Surrogate-model predictions

Compound, Theory, Remark, Work of interfacial separation [J/m^2]
trigonal SnSe2(0001) with a bcc W(111) overlayer, ML-r²SCAN+rVV10, this method failed a lab check: work of separation, 3